Learned estimates of DFT results for known or invented materials (not calculations):

SrY$_2$S$_4$ (Pnma, orthorhombic), La incorporated on the Sr sublattice (La$_{\mathrm{Sr}}$) by ML-r2SCAN with HSE06 band edges (remark: further charges may be stable) → (+/0) thermodynamic transition level above the valence band edge 2.7 eV
Si0.59375Ge0.40625/In0.125Al0.875As0.9375Sb0.0625 on GaAs0.1875P0.8125(001) by ML-HSE06 with spin–orbit coupling (remark: this method failed a lab check) → barrier height for electrons going from Si$_{0.59375}$Ge$_{0.40625}$ to In$_{0.125}$Al$_{0.875}$As$_{0.9375}$Sb$_{0.0625}$ -0.1 eV
TiO$_2$–La$_2$O$_3$–GeO$_2$ glass (63.8 mol% TiO$_2$, 22.7 mol% La$_2$O$_3$, 13.5 mol% GeO$_2$) by ML-r2SCAN (remark: a learned potential made the glass) → predicted band gap (tail states included) 3.4 eV
LiZn$_2$GaSe$_4$ (I$\bar{4}$2m, tetragonal), T/K = 300 by ML-r2SCAN → isotopically pure lattice thermal conductivity 11 W/m·K
monolayer BiOCl on TaC(100) by ML-r2SCAN+rVV10 → work of adhesion W$_{adh}$ for rigid separation 0.5 J m-2
BaBe2N2 (P-3m1), at 300 K by ML-r2SCAN → isotopically pure lattice thermal conductivity 10 W/m·K
Ba$_2$Ir$_2$Ge$_2$B (C2/m, monoclinic), Ir_Ba–Ba_Ir double antisite, charge: 0 by ML-r2SCAN → energy required to interchange two atoms on nearby lattice sites 5.8 eV
Ni$_2$As (Pnma, orthorhombic) by ML-r2SCAN → bulk modulus K 173 GPa
Ca$_3$Ni$_5$ (0001) surface (P6$_3$/mmc, hexagonal) by ML-RPBE → E$_{ads}$(H) from RPBE -0.6 eV
MgPd$_5$Sn (101) surface (P4/mmm, tetragonal) by ML-r2SCAN → surface energy γ 1.4 J m-2
Sc3CH3F8 (Cm) by ML-r2SCAN → modulus of elasticity in shear 29 GPa
ZnSe(110) grown on BaNiO3(10-10) by ML-r2SCAN+rVV10 (remark: this method failed a lab check) → separation work 0.4 J m-2
anhydrous beryllium sulfate (BeSO$_4$) (I$\bar{4}$, tetragonal) by ML-HSE06 → ΔH$_f$ -1.9 eV per atom
ZnBi$_2$ (I4/mmm, tetragonal) by ML-r2SCAN+rVV10 → free-carrier plasma frequency 8.0 eV
Ga$_4$O$_5$ (01$\bar{1}$2) surface (R$\bar{3}$m, rhombohedral) by ML-r2SCAN → r2SCAN-calculated adsorption energy E$_{ads}$ for H$_2$O -0.9 eV
NbIr$_3$–diamond(111) interface by ML-r2SCAN → interfacial energy 4.1 J m-2
MgPdPtAu (012) surface (Pmmm, orthorhombic) by ML-r2SCAN → surface energy γ 1.5 J m-2
monolayer arsenene in contact with Zr(0001) by ML-r2SCAN+rVV10 → work of adhesion W$_{adh}$ for rigid separation 4.1 J m-2
Sr$_3$Ca(O$_2$)$_4$ (100) surface (I4/mcm, tetragonal) by ML-r2SCAN → surface energy γ 0.6 J m-2
Si$_{87}$C$_6$O$_7$ glass (at.%, mass density 2.376 g cm⁻³) by ML-r2SCAN+rVV10 (remark: a learned potential made the glass) → formation energy E$_f$ 0.0 eV per atom
LiY$_3$GeS$_7$ (10$\bar{1}$0) surface (P6$_3$, hexagonal), from the bulk band edges by ML-r2SCAN → ionization potential (IP) 5.7 eV
NaScS$_2$ (I$\bar{4}$2d, tetragonal), Na interstitial (Na$_{\mathrm{i}}$) by ML-r2SCAN with HSE06 band edges (remark: further charges may be stable) → (+/0) thermodynamic transition level above the valence band edge 3.5 eV
CuBS (R3m, rhombohedral) by ML-r2SCAN+rVV10 → electron band mass 0.3 m0
BaRh$_3$B (Pm$\bar{3}$m, cubic) by ML-r2SCAN → average linear thermal expansivity at T = 300 K 11 10⁻⁶/K